Estimates, from a fitted model

For each compound: ML-estimated Debye temperature [kelvins]; ML-estimated bulk modulus K [GPa]; ML-estimated mean atomic volume [Å^3]; ML-estimated melting temperature T_m [K]; ML-estimated formation enthalpy [eV/atom]
GaYb$_2$K$_5$Se$_4$S$_3$ 199 29.9 28.3 1224 -1.61
Rh$_3$PrSi$_2$ (space group Imma, #74) 429 174 16.04 2065 -1.04
Sn$_{1.8}$Bi$_{0.2}$Cu 217 71 21.7 682 -0.05
In$_3$Ca 199 42.5 25.7 981 -0.41
Yb$_{0.94}$Fe$_4$Sb$_{11.3458}$Sn$_{0.7242}$ 285 90 22.3 1136 -0.19
Ga$_9$Ho$_5$ 300 77 20.7 1641 -0.70
Cl21CsIMn6Rb9 197 20.9 29.8 876 -1.96
Nb5Si2Au 377 204 16.53 2198 -0.47